Values estimated by a neural network for materials that may not exist

We ran ML-r2SCAN meta-GGA on Ca2Cu2Al3 in C2/m and found that its plasma energy is 4.59 eV.

When the (0001) surface of TiS$_2$ in P$\bar{3}$m1 is calculated with ML-r2SCAN meta-GGA, the vacuum work function is 5.97 eV.

When RbCuZnS2 in Cmme (at 300 K) is calculated with ML-r²SCAN+rVV10, the isotope-pure lattice thermal conductivity (LTC) is 1.37 W m-1 K-1.

When La2O2Se in Pa-3 is calculated with ML-HSE06 hybrid DFT, the estimated band gap E$_g$ is 3.50 eV.

We ran ML-r2SCAN meta-GGA on the Al(Pd) alloy at 900 K and found that its Gibbs energy of GB segregation is -0.36 eV.

When 1L-α-In$_2$Se$_3$ (tetrahedral indium down) contacted by nickel ditelluride is calculated with ML-r²SCAN+rVV10, the unrelaxed work of adhesion is 0.27 J m⁻².

We ran ML-r2SCAN meta-GGA on amorphous SiO$_2$/HfO$_2$ with a mixed-oxide dipole layer (75% Cs, 25% Ce) (remark: a learned potential made the glass; this method failed a lab check; the HfO2 is largely crystalline) and found that its ΔV$_{th}$ is -1.641 V.

When KAgGa$_2$Te$_4$ in I$\bar{4}$2m is calculated with ML-HSE06 hybrid DFT, the estimated band gap E$_g$ is 0.62 eV.